Estimated by a model fitted to DFT

- Fm-3m ZrC(100) on Cmcm ScSi(111): ML-r2SCAN+rVV10 ideal work of separation (W_sep) 2.1 J/m^2